Output of a DFT surrogate.

a-BMgAlON (32.8 at.% B, 8.3 at.% Mg, 2.6 at.% Al, 45.5 at.% O and 10.7 at.% N)
functional: ML-r2SCAN with HSE06's shift
remark: a learned potential made the glass; this method failed a lab check
estimated optical band gap (Tauc): 5.80 eV

amorphous aluminum phosphorus oxide (Al0.98P0.02O1.52)
functional: ML-r2SCAN with HSE06's shift
remark: a learned potential made the glass; this method failed a lab check
estimated optical band gap (Tauc): 5.58 eV

amorphous Ga17Te73Se10
functional: ML-r2SCAN with HSE06's shift
remark: a learned potential made the glass; this method failed a lab check
estimated optical band gap (Tauc): 0.65 eV

a-Se-Sb (4 at.% Sb, balance Se)
functional: ML-r2SCAN with HSE06's shift
remark: a learned potential made the glass; this method failed a lab check
estimated optical band gap (Tauc): 1.39 eV

a-Ge-Te-Ga-Si (35 at.% Te, 18 at.% Ga and 3 at.% Si, balance Ge)
functional: ML-r2SCAN with HSE06's shift
remark: a learned potential made the glass; this method failed a lab check
estimated optical band gap (Tauc): 0.57 eV

amorphous yttrium titanium tantalum oxide (Y0.8Ti0.1Ta0.1O1.65)
functional: ML-r2SCAN with HSE06's shift
remark: a learned potential made the glass; this method failed a lab check
estimated optical band gap (Tauc): 4.66 eV

a-Se-Te-P-Ge (20 at.% Te, 19 at.% P and 15 at.% Ge, balance Se)
functional: ML-r2SCAN with HSE06's shift
remark: a learned potential made the glass; this method failed a lab check
estimated optical band gap (Tauc): 1.18 eV

amorphous Te28In30Se42
functional: ML-r2SCAN with HSE06's shift
remark: a learned potential made the glass; this method failed a lab check
estimated optical band gap (Tauc): 1.03 eV